Output of a DFT surrogate for known or invented materials.

Crystal, Space group, Functional, C_abs/V of a small sphere in water (400–700 nm) [μm²/μm³]
Sb2Se, P-3m1, ML-r2SCAN+rVV10, 7.12
Sr2PtGe, Fm-3m, ML-r²SCAN, 22.9
Ir5Ag, Cm, ML-r²SCAN, 8.63
NbBi2Pt, I-4m2, ML-r²SCAN, 10.0
ZnRhCu, Imm2, ML-r²SCAN, 17.0
Pd6AuBi2, C2/m, ML-r²SCAN, 17.2
Sc11Cu4In9, Cmmm, ML-r²SCAN, 16.3
Ca2Zn3Al4Sn, P-4m2, ML-r²SCAN, 9.7
CaPd3Pt2, P6/mmm, ML-r²SCAN, 17.8
Mg12ZnSnSe5, Cm, ML-r²SCAN, 16.2
Hf3ZrMg2, P4/mmm, ML-r²SCAN, 14.9
Sc9Pd2SeS12, C2/m, ML-r²SCAN, 11.8
RuRhNiSi, F-43m, ML-r²SCAN, 12.2
Ta6BeCr4NiIr, Pm, ML-r²SCAN, 9.6
Ca2Y12Ag12Sn2Se3, P-6, ML-r²SCAN, 23.8
Y8MgPd2PtAu6, P2_1/m, ML-r²SCAN, 27.7